| Formula | Symmetry | System | Theory | Ionization potential [eV] |
|---|---|---|---|---|
| CaF₆Th | P321 | (112̄1)-oriented surface | ML-r2SCAN+U | 9.08 |
| BaCeCrN₄ | P2₁/m | (001)-oriented surface | ML-r2SCAN meta-GGA | 2.64 |